Surrogate-model predictions for materials that may not exist (not calculations):

an ML model of a dielectric-dependent hybrid+SOC run on junction between NaSbO₃ and KTaO₃ (substrate: KTa₀.₂₅Sb₀.₇₅O₃(001)) (remark: this method failed a lab check) finished: hole barrier from the first layer into the second = -0.36 eV
an ML model of a dielectric-dependent hybrid+SOC run on junction between SrZr₀.₂₅Sn₀.₇₅O₃ and LaGa₀.₂₅Sc₀.₇₅O₃ (substrate: GdScO₃(001)) (remark: this method failed a lab check) finished: hole barrier from the first layer into the second = -0.70 eV
an ML model of a dielectric-dependent hybrid+SOC run on junction between β-Al₁.₂₅Ga₀.₇₅O₃ and β-Ga₂O₃ (substrate: β-Al₁.₅Ga₀.₅O₃(−201)) (remark: this method failed a lab check) finished: hole barrier from the first layer into the second = -0.32 eV
an ML model of a dielectric-dependent hybrid+SOC run on junction between NaTaO₃ and PbTi₀.₂₅Ge₀.₇₅O₃ (substrate: NaNbO₃(001)) (remark: this method failed a lab check) finished: hole barrier from the first layer into the second = -1.37 eV
an ML model of a dielectric-dependent hybrid+SOC run on junction between AgTaO₃ and La₀.₅Bi₀.₅AlO₃ (substrate: La₀.₅Y₀.₅Ga₀.₂₅Sc₀.₇₅O₃(001)) (remark: this method failed a lab check) finished: hole barrier from the first layer into the second = 0.47 eV
an ML model of a dielectric-dependent hybrid+SOC run on junction between β-Al₀.₅In₀.₅GaO₃ and β-Al₁.₅In₀.₂₅Ga₀.₂₅O₃ (substrate: β-Al₀.₂₅Ga₁.₇₅O₃(010)) (remark: this method failed a lab check) finished: hole barrier from the first layer into the second = 0.43 eV
an ML model of a dielectric-dependent hybrid+SOC run on junction between β-Ga₂O₃ and β-Al₁.₅Ga₀.₅O₃ (substrate: β-Al₀.₇₅In₀.₂₅GaO₃(010)) (remark: this method failed a lab check) finished: hole barrier from the first layer into the second = 0.14 eV
an ML model of a dielectric-dependent hybrid+SOC run on LaAl0.25Sc0.75O3/Ba0.5Sr0.5TiO3 on GdScO3(001) (remark: this method failed a lab check) finished: hole barrier from the first layer into the second = -0.26 eV
an ML model of a dielectric-dependent hybrid+SOC run on junction between β-AlGaO₃ and β-Ga₂O₃ (substrate: β-Al₀.₅Ga₁.₅O₃(010)) (remark: this method failed a lab check) finished: hole barrier from the first layer into the second = 0.00 eV
an ML model of a dielectric-dependent hybrid+SOC run on junction between β-Al₀.₂₅In₀.₂₅Ga₁.₅O₃ and β-Al₁.₂₅In₀.₅Ga₀.₂₅O₃ (substrate: β-Al₁.₅Ga₀.₅O₃(001)) (remark: this method failed a lab check) finished: hole barrier from the first layer into the second = 0.07 eV
an ML model of a dielectric-dependent hybrid+SOC run on junction between SrTiO₃ and PbHf₀.₂₅Ge₀.₇₅O₃ (substrate: NdGaO₃(001)) (remark: this method failed a lab check) finished: hole barrier from the first layer into the second = -0.66 eV
an ML model of a dielectric-dependent hybrid+SOC run on BaTiO3/K0.5Na0.5SbO3 on La0.5Y0.5ScO3(001) (remark: this method failed a lab check) finished: hole barrier from the first layer into the second = 0.70 eV
an ML model of a dielectric-dependent hybrid+SOC run on junction between Sr₀.₅Pb₀.₅HfO₃ and PbTiO₃ (substrate: SrHf₀.₂₅Ti₀.₇₅O₃(001)) (remark: this method failed a lab check) finished: hole barrier from the first layer into the second = -0.19 eV
an ML model of a dielectric-dependent hybrid+SOC run on junction between Y₀.₅Bi₀.₅InO₃ and LaGa₀.₂₅Sc₀.₇₅O₃ (substrate: SrTiO₃(001)) (remark: this method failed a lab check) finished: hole barrier from the first layer into the second = 0.97 eV
an ML model of a dielectric-dependent hybrid+SOC run on CaTiO3/CaSnO3 on CaZrO3(001) (remark: this method failed a lab check) finished: hole barrier from the first layer into the second = 0.94 eV
an ML model of a dielectric-dependent hybrid+SOC run on junction between CaSn₀.₂₅Ti₀.₇₅O₃ and Ba₀.₅Sr₀.₅TiO₃ (substrate: PbHf₀.₂₅Ti₀.₇₅O₃(001)) (remark: this method failed a lab check) finished: hole barrier from the first layer into the second = -0.49 eV